Estimated by a model fitted to DFT

According to ML-predicted HSE06, Zn replacing a Si atom beside B in place of one Si atom in zinc-blende SiC (remark: shallow levels aren't counted) has a ε(-1/-2) referenced to the valence band edge of 1.08 eV.
At the ML-estimated HSE06 level, the Ag_Zn-Se_O complex in wurtzite ZnO (remark: shallow levels aren't counted) shows a transition level for +1/0 relative to the VBM of 0.76 eV.
According to ML-predicted HSE06, Ni occupying one Ga site next to Be at a site normally held by Ga in wurtzite GaN (remark: shallow levels aren't counted) has a (0/-1) level measured from the valence band maximum of 0.71 eV.
At the ML-predicted HSE06 level, Ba on Zr's site next to interstitial Ni in monoclinic ZrO2 [P21/c] (remark: shallow levels aren't counted) shows a transition level above valence band (+3/+2) of 0.74 eV.
At the ML-HSE06 level, As on Sb's site next to Cu on Ga's site in zinc-blende GaSb (remark: shallow levels aren't counted) shows a -1/-2 level, VBM-referenced of 0.25 eV.
At the estimated HSE06 level, Ga substituting for O next to one Ga atom in place of a host Si atom in α-quartz SiO2 (remark: shallow levels aren't counted) shows a thermodynamic -1/-2 level above the valence band of 6.08 eV.
According to surrogate HSE06, the nearest-neighbour pair of the Sc-on-Ga substitution and the Fe-on-Ga substitution in beta-Ga2O3 [C2/m] (remark: shallow levels aren't counted) has a 0/-1 level, VBM-referenced of 3.74 eV.
According to ML-predicted HSE06, a vacancy on the Ga sublattice next to a single Ca atom replacing Ga in crystalline InGaZnO4, with Ga and Zn ordered in rows (remark: shallow levels aren't counted) has a transition level for -1/-3 relative to the VBM of 2.13 eV.
At the ML-predicted HSE06 level, the 1NN complex of the Si-on-Al substitution with the C interstitial in wurtzite AlN [P63mc] (remark: shallow levels aren't counted) shows a location of ε(+1/0) above the valence band edge of 2.91 eV.
According to ML-HSE06, C on O's site next to interstitial Ni in wurtzite BeO [P63mc] (remark: shallow levels aren't counted) has a ε(-1/-2) − E_V of 6.97 eV.
According to estimated HSE06, the Sc-on-Al substitution as a nearest neighbour of the Sc-on-Al substitution in θ-Al2O3 (remark: shallow levels aren't counted) has a ε(+1/0) − E_V of 0.13 eV.
According to surrogate HSE06, Ta on the Zr sublattice directly beside Ti substituting for Hf in HfZrO4 [Pc] (an ordered alloy) (remark: shallow levels aren't counted) has a ε(-2/-3) − E_V of 5.38 eV.